Within ML-DFT-r2SCAN, Hf₂HgN₃Sc₂ (P6₃/mmc, hexagonal) is found to have a N(E_F) of 0.27 per eV per atom.